A fitted model's guesses (not first-principles results).

| crystal | space group | method | smallest principal plasma frequency [eV] |
|---|---|---|---|
| TiPd₂Nb₆ | C2/m | ML-DFT (r2SCAN) | 3.38 |
| Sc3CoGa5 | Pnnm | ML-DFT (r2SCAN) | 1.86 |
| Ba₃SrPt₈ | R3m | ML-DFT (r2SCAN) | 3.53 |
| La₃MgPt₂AgIn₂ | Amm2 | ML-DFT (r2SCAN) | 2.52 |
| YNi₂GeTe₂ | Immm | ML-DFT (r2SCAN) | 1.76 |
| Ir2CoGa | P4/mmm | ML-DFT (r2SCAN) | 4.05 |
| SnGe₂Bi₃Sb₂P₄ | R3̄m | ML-r2SCAN+rVV10 | 3.14 |
| Hf₂Se | P4/nmm | ML-DFT (r2SCAN) | 1.59 |
| YHf2Ga9 | P4/mmm | ML-DFT (r2SCAN) | 5.98 |
| Cr₅Fe₅Ir₄Rh₆ | Cmc2₁ | ML-DFT (r2SCAN) | 1.95 |
| YScPd | P4/nmm | ML-DFT (r2SCAN) | 2.62 |
| Y₆Cu₅Si | Cmmm | ML-DFT (r2SCAN) | 2.72 |